Estimates for ideal, clean interfaces

* Fm-3m Au(110) on Pnma BaI2(101): ML-r2SCAN+rVV10 (remark: this method failed a lab check: work of separation) work of separation 0.71 J/m²
* P63/mmc MoTe2(0001) on Cmcm KCuO2(110): ML-r2SCAN+rVV10 work of separation 0.24 J/m²
* RbI(110)/SrF₂(110) stack: ML-r2SCAN+rVV10 work of separation 0.36 J/m²
* Ni₂In₃(0001)/CuS(0001) stack: ML-r2SCAN+rVV10 work of separation 1.41 J/m²
* CuPd(110)/Pd₂Si(112̄1): ML-r2SCAN+rVV10 (remark: this method has passed no lab check, and failed one on pairs that react) work of separation 3.25 J/m²
* Co₂MnAl(100)/Sr₃V₂O₈(0001) stack: ML-r2SCAN+rVV10 (remark: this method failed a lab check: work of separation) work of separation 0.91 J/m²
* Fm-3m Ag(110) on P63/mmc Ru(10-10): ML-r2SCAN+rVV10 work of separation 2.91 J/m²
* R-3m CuRhO2(10-14) on F-43m DyNiSb(110): ML-r2SCAN+rVV10 work of separation 2.59 J/m²
* Pnma Cr3C2(001) on Fd-3m ZrW2(110): ML-r2SCAN+rVV10 work of separation 5.02 J/m²
* hexagonal Co(101̄1)/Nb₂Se₃(101̄) stack: ML-r2SCAN+rVV10 work of separation 1.64 J/m²
* P6/mmm LaZn5(10-10) on P41212 SiO2(100): ML-r2SCAN+rVV10 (remark: this method failed a lab check: work of separation) work of separation 2.86 J/m²
* Cmce Ta3I7(001) on Pn-3m Ag2O(100): ML-r2SCAN+rVV10 work of separation 0.53 J/m²
* Pnma Ir2Si(100) on Pbam Y4C5(100): ML-r2SCAN+rVV10 work of separation 3.03 J/m²
* Ag₃PSe₄(010)/BaAgP(0001) stack: ML-r2SCAN+rVV10 work of separation 0.69 J/m²
* Nb(110) on YF3(111) (β-YF3 structure): ML-r2SCAN+rVV10 (remark: this method failed a lab check: a work of adhesion's change between two substrates) work of separation 0.95 J/m²
* Cu(111)/NbIr₃(111) stack: ML-r2SCAN+rVV10 work of separation 4.04 J/m²
* ThSe(100)/Co₂FeAl(110) stack: ML-r2SCAN+rVV10 work of separation 2.59 J/m²
* PtTe₂(0001)/BaGeF₆(112̄0) stack: ML-r2SCAN+rVV10 (remark: this method failed a lab check: work of separation) work of separation 0.21 J/m²
* P213 CoSi(110) on Fm-3m NdTe(100): ML-r2SCAN+rVV10 work of separation 1.72 J/m²
* Fm-3m NaI(110) on P63mc BeO(11-20): ML-r2SCAN+rVV10 work of separation 0.3 J/m²
* SrTl(111)/LaPt₂(111) stack: ML-r2SCAN+rVV10 work of separation 2.2 J/m²
* LaMg(110)/SrTiN₂(001) stack: ML-r2SCAN+rVV10 (remark: this method failed a lab check: work of separation) work of separation 0.9 J/m²
* I4/mmm TiAl3(001) on I4/mmm ZrH2(101): ML-r2SCAN+rVV10 work of separation 2.77 J/m²
* TaB₂(101̄1)/SiSe₂(110) stack: ML-r2SCAN+rVV10 (remark: this method failed a lab check: work of separation) work of separation 0.33 J/m²
* Bi₃Se₄(0001)/Ta₂Ni(101) stack: ML-r2SCAN+rVV10 work of separation 3.24 J/m²
* MgAu(100)/Sr₃As₄(110) stack: ML-r2SCAN+rVV10 (remark: this method failed a lab check: work of separation) work of separation 1.2 J/m²
* Au(111) on ZrO2(210) (polar orthorhombic hafnia structure): ML-r2SCAN+rVV10 (remark: this method failed a lab check: a work of adhesion's change between two substrates) work of separation 0.87 J/m²
* Ni(111) on Ta-ended Ta2N(0001) (ε-Fe2N structure): ML-r2SCAN+rVV10 (remark: this method has passed no lab check, and failed one on pairs that react) work of separation 5.64 J/m²
* NbP(001)/Cu₃Sn(100) stack: ML-r2SCAN+rVV10 work of separation 3.47 J/m²
* InBi(001)/tetragonal MoO₂(001) stack: ML-r2SCAN+rVV10 work of separation 1.07 J/m²
* P63/mmc Hf(10-10) on P42/mnm TaO2(101): ML-r2SCAN+rVV10 work of separation 3.26 J/m²
* I222 Ag2BaSnS4(010) on R-3m TlBiS2(0001): ML-r2SCAN+rVV10 work of separation 0.34 J/m²